# Properties predicted by machine learning for real and hypothetical materials (not calculations)

## BaSb2Zn (R-3m)
ML-r²SCAN results
real relative permittivity (n² − k²) at 633 nm: 8.3

## Ce$_2$MnS$_4$ (P2$_1$/m)
ML-r²SCAN results
J$_s$: 0.127 T